The numbers that follow are not calculations or measurements: all are machine-learned estimates of what the specified method would give. Some random noise has been added.

The short answer is that the ML-HSE06 binding energy of the complex (neutral pair from neutral constituents, energy released on pairing) for the Be_Si–Ta_Si complex in zinc-blende Si0.5Ge0.5 (atomically ordered alloy) is 1.06 eV.
Within the ML-r²SCAN approximation, the segregation energy per dopant atom for one platinum atom in an interstitial position at the junction of amorphous Dy$_2$O$_3$ and SiGe (001) (remark: an idealized interface; a learned potential made the glass) takes the value -1.6 eV.
For the boron interstitial at the interface between VSi$_2$ (CrSi2 type) and SiGe (001) (remark: an idealized interface), the interfacial segregation energy (energy at the preferred interface site, taking the semiconductor interior as zero) expected from ML-r²SCAN is -3.3 eV.
The entry for the Fe (110)/rock salt-structured NaCl (110) junction incorporating 1.1e15 hydrogen atoms per square centimetre (remark: this method failed a lab check: a work of adhesion's change between two substrates) records the ML-r2SCAN+rVV10 separation energy per unit area (after relaxation, impurity kept on the side that minimizes the energy) as about 0.46 J m⁻².
For reference, the ML-r²SCAN relaxed separation energy per unit area for an interface holding chlorine at a dose of 1.3e15 cm^-2 between Pt (001) and Fe2P-structured Pd$_2$Si (11-21) (remark: not checked against measurements) is 1.93 J m⁻².
At the ML-HSE06 level, the binding energy of the complex (isolated defects minus complex) for neutral pair from neutral constituents for Cr on Ti's site next to interstitial Hf in rutile TiO2 (P42/mnm) is 2.1 eV.
With exchange and correlation described by ML-HSE06, the binding energy (positive if they attract) (between neutral defects) for Cd on Ge's site next to P on Ge's site in zinc-blende SiGe (F-43m, an ordered alloy) is 1.3 eV.
